Estimated by a model fitted to DFT

Within estimated HSE06, the nearest-neighbour pair of Ti on the Hf sublattice and interstitial Mn in monoclinic HfO2 is found to have a complex binding energy with E_F at the conduction band's bottom of -0.01 eV.

Vacancy-assisted S on C sites (with V_C) with charge +2 in SiC (3C) was studied in ML-r2SCAN, where its migration energy equals 5.32 eV.